Surrogate-model predictions

According to ML-estimated r²SCAN+rVV10, a gold(001)/vanadium monoboride (101) stack (remark: this method has passed no lab check, and failed one on pairs that react) has a reversible work per unit area to separate the interface into two free surfaces of 2.9 J/m2.
According to ML-estimated r²SCAN+rVV10, a thallium(0001)/zirconium silicate (100) stack (remark: this method failed a lab check: a work of adhesion's change between two substrates) has a reversible work per unit area to separate the interface into two free surfaces of 0.49 J/m2.
At the ML-estimated r²SCAN+rVV10 level, ditungsten boride (001) (I4/mcm)/chromium tetraboride (101) (Pnnm) shows a work per unit area to separate the interface into two free surfaces of 5.7 J/m2.
According to ML-estimated r²SCAN+rVV10, Fm-3m Au(100) on Pnnm CuSe2(010) has a work per unit area to separate the interface into two free surfaces of 1.05 J/m2.